Machine-learning estimates, not calculations

crystal  functional  remark  work of separation [J/m²]
hexagonal PtSb(10-11) deposited on cubic YP(100)  surrogate r2SCAN+rVV10  -  1.74
cubic HfN(100) deposited on orthorhombic Nb₂B₃(010)  surrogate r2SCAN+rVV10  -  5.28
cubic InP(110) deposited on tetragonal AlInAs₂(100) [zincblende (110)]  surrogate r2SCAN+rVV10  -  1.82
K(110) on NbSi2(0001) (C40 structure)  surrogate r2SCAN+rVV10  this method has passed no lab check, and failed one on pairs that react  0.93
Pa-3 RuSe2(100) on Fm-3m Xe(100)  surrogate r2SCAN+rVV10  -  0.27
orthorhombic VB(010) deposited on tetragonal CrO₂(100)  surrogate r2SCAN+rVV10  -  3.84
cubic ScSb(100) deposited on cubic InP(100)  surrogate r2SCAN+rVV10  this method failed a lab check: work of separation  1.31
Immm Li2PdO2(001) on P63mc PbI2(0001)  surrogate r2SCAN+rVV10  -  0.21
hexagonal AuSn(10-10) deposited on orthorhombic Cu₃Sn(001)  surrogate r2SCAN+rVV10  -  1.87
cubic Fe₃Si(100) deposited on orthorhombic CrB₄(101)  surrogate r2SCAN+rVV10  -  4.86
P6/mmm TaB2(10-11) on P42/mnm TiO2(100)  surrogate r2SCAN+rVV10  this method failed a lab check: work of separation  1.02
cubic Xe(111) deposited on hexagonal MoTe₂(0001)  surrogate r2SCAN+rVV10  -  0.18
cubic Pd(100) deposited on orthorhombic Ru₅Si₃(100)  surrogate r2SCAN+rVV10  -  4.12
rhombohedral RbSmSe₂(10-14) deposited on tetragonal CuInTe₂(110)  surrogate r2SCAN+rVV10  -  0.43
Fm-3m CaTe(100) on P213 RuSi(100)  surrogate r2SCAN+rVV10  -  1.49
rhombohedral AgScO₂(0001) deposited on rhombohedral KLaS₂(0001)  surrogate r2SCAN+rVV10  -  1.67